ML estimates for real and hypothetical materials (not simulated directly)

Formula	Symmetry	Functional	Bulk modulus [GPa]
Re2Ru3Li7	P4/mmm, no. 123	ML-r²SCAN	77
SrRuSc	P4/nmm, no. 129	ML-r2SCAN+rVV10	35.7
BaSnV2O8	C2/m	ML-r²SCAN	49.6
Sc32Ge15B	Cm	ML-r²SCAN	82
Hf7Ta14Tc8Mo7Rh	R32, no. 155	ML-r²SCAN	227
Ti15OsS32	Cm, no. 8	ML-r²SCAN	47.4
CsSc2ZrGeTe3	R3m, no. 160	ML-r²SCAN	47.5
NaF	P6_3mc, no. 186	ML-r²SCAN	42.5
Zr2NiTe2Se2	P2/m, no. 10	ML-r²SCAN	49.4
Sr2ScAlCu4P2	P3m1, no. 156	ML-r²SCAN	74
SrCd3S4	R-3m, no. 166	ML-r2SCAN+rVV10	74
LiRu9Ni2	P-6m2, no. 187	ML-r²SCAN	256
BSiP3	Pnma, no. 62	ML-r²SCAN	108
Y2WC3	Pm	ML-r²SCAN	152
YPtZn3	Cmcm, no. 63	ML-r²SCAN	105
Fe4Co4Ni8B7Ru	P3m1, no. 156	ML-r²SCAN	239